Machine-learning estimates, not calculations

formula	theory	W_sep [J/m^2]
CsCl-type TbZn(110)/cubic TiW(110) [bcc (110)] interface	estimated r²SCAN+rVV10	3.21